Neural-network predictions for possibly hypothetical materials

With ML-r²SCAN, we obtain for CsPuKO6 (Imma) a mh* of 9.4 mₑ.
With ML-r²SCAN, we obtain for a (0001)-oriented surface of zirconium (P6/mmm, No. 191) a vacuum work function of 4.19 eV.
Calculations on a Ba-on-Cs substitution (BaCs) in CsTlZrTe₂Se (P2₁/c, No. 14) with ML-r²SCAN+rVV10 with HSE06 band edges (remark: further charges may be stable) yield an ε(0/-1) − Ev of 1.49 eV.
Calculations on Fm-3m LaMg₃(100)/P6₃mc KSnAs(10-10) with ML-r²SCAN+rVV10 with HSE06 band edges (remark: this method failed a lab check) yield an electron barrier height of 0.58 eV.